Estimates, from a fitted model

Each compound, then its ML-estimated incompressibility [GPa]
B2O5Ru: 177
CsCSO: 14.7
Mg$_{0.78}$Fe$_{0.22}$O: 160
PrMn$_{2}$B$_{1.8}$Si$_{0.2}$: 116
FeIrP: 220
ZrIn$_{2}$S$_{5}$: 61